Surrogate-model predictions

1. ZB InP, F on P's site next to Sr on In's site: ML-HSE06 binding energy when E_F lies at the valence band's top 1.52 eV
2. monoclinic HfO2, substitutional copper on the hafnium sublattice paired with a Si_Hf substitution: surrogate HSE06 energy lowering upon pairing, Cu_Hf(+1) + Si_Hf(+1) → Cu_Hf–Si_Hf(+2) 0.69 eV
3. α-Al2O3, N replacing an O atom paired with interstitial Cr: surrogate HSE06 stabilization energy of the pair in N_O(-1) + Cr_i(+2) → N_O–Cr_i(+1) 2.18 eV
4. crystalline InGaZnO4, with Ga and Zn ordered in rows, Be on In's site next to Zn on Ga's site: ML-HSE06 (remark: shallow levels aren't counted) E_C − ε(+1/0) 2.62 eV
5. wurtzite GaN, single Si atom replacing Ga and interstitial K side by side: ML-HSE06 neutral binding energy -0.46 eV
6. monoclinic ZrO2, single H interstitial directly beside a single Sn atom replacing Zr: ML-estimated HSE06 binding energy with the Fermi level at the conduction band's bottom -0.12 eV
7. La2O3 (P-3m1), Se migration by the interstitial mechanism, hexagonal, charge +2: ML-r2SCAN energy barrier for diffusion (excluding formation) 1.28 eV
8. α-quartz SiO2, interstitial K atom adjacent to substitutional Sr on the Si site: ML-estimated HSE06 E_B (neutral) 7.12 eV
9. 4H-SiC (P63mc), one Sc atom in place of a host Si atom next to Cu substituting for Si: ML-HSE06 binding energy (positive if they attract) (Fermi level at the valence band's top) 0.39 eV
10. bixbyite Y2O3, C_Y-Mg_Y complex: surrogate HSE06 energy gain upon C_Y(-3) + Mg_Y(-1) → C_Y–Mg_Y(-4) -0.15 eV
11. cubic BAs (F-43m), Sn-on-B substitution next to Si occupying one As site: ML-predicted HSE06 binding energy (positive if they attract) (between neutral defects) 2.52 eV
12. 2H-WS2, Se on S's site next to Y on W's site: ML-predicted HSE06 binding energy in the neutral charge state 0.12 eV